a-Sr0.39Mg0.31Si0.3O1.3 / ML-r2SCAN (remark: a learned potential made the glass) / per-atom formation energy -3.09 eV/atom
amorphous As51Al49 oxynitride with 40% N / ML-r2SCAN (remark: a learned potential made the glass) / per-atom formation energy -1.81 eV/atom
a-Si0.62Sc0.31Sr0.07O1.78 / ML-r2SCAN (remark: a learned potential made the glass) / per-atom formation energy -3.18 eV/atom
amorphous Se52Sr48 oxynitride with 27% N / ML-r2SCAN (remark: a learned potential made the glass) / per-atom formation energy -1.90 eV/atom
amorphous Si82Al18 oxynitride with 23% N / ML-r2SCAN (remark: a learned potential made the glass) / per-atom formation energy -2.43 eV/atom
amorphous Al56Mg39Si5 oxide / ML-r2SCAN (remark: a learned potential made the glass) / per-atom formation energy -3.01 eV/atom
amorphous germanium-silicon-selenium (13 at.% Ge, 9 at.% Si and 78 at.% Se) / ML-r2SCAN+D3 (remark: a learned potential made the glass) / per-atom formation energy -0.16 eV/atom
a-Se0.44Ru0.41Al0.15 / ML-r2SCAN+D3 (remark: a learned potential made the glass) / per-atom formation energy -1.14 eV/atom